ML estimates for known or invented materials (not calculations):

LaNd7Al4Mo4O24 in P2 | ML-DFT (r2SCAN) | K_0: 194 GPa
Sr6La3Ta18Ru7Pt3 in P4/nmm | ML-DFT (r2SCAN) | formation energy: -0.3 eV/atom
rhombohedral CaCN₂(011̄2) with a cubic NaCl(100) overlayer | ML-r2SCAN+rVV10 with HSE06 band edges | barrier height for holes going from the film to the substrate: -2.2 eV
TiV₂O₇ in Cc | ML-DFT (r2SCAN) (remark: without LO-TO splitting) | top zone-centre optical mode: 1060 cm⁻¹
C18H28Cl6O6Zn in P-1 | ML-r2SCAN+rVV10 | effective mass of electrons: 9 m_0
junction between K₀.₅Ag₀.₅TaO₃ and K₀.₅Ag₀.₅TaO₃ grown on SrTiO₃(001) | an ML model of a dielectric-dependent hybrid + SOC (remark: this method failed a lab check) | barrier height for electrons going from the first layer to the second layer: 0.0 eV
a-Si₃₄.₃La₅.₁B₃O₁₁.₅N₄₆.₁ | ML-r2SCAN+rVV10 (remark: a learned potential made the glass) | formation energy E_f: -1.5 eV/atom
amorphous Ca0.9Hf0.1S1.1 on GaN | ML-r2SCAN with hybrid band edges (remark: a learned potential made the glass; this method failed a lab check) | electron injection barrier: 1.1 eV
amorphous Zr48Te42Ge10 oxide | ML-DFT (r2SCAN) (remark: a learned potential made the glass) | static k value: 18
amorphous Ge57Sb26Te17 | ML-r2SCAN+rVV10 (remark: a learned potential made the glass) | formation energy E_f: 0.1 eV/atom
CsBiCl₄ in P2₁ | ML-hybrid DFT (HSE06) | estimated band-gap energy: 4.2 eV
MgHgSn₂As₄ in I4̄, Li on the Mg site | ML-r2SCAN+rVV10 with HSE06 band edges (remark: further charges may be stable) | trap level E_t − E_v (0/1−): 0.0 eV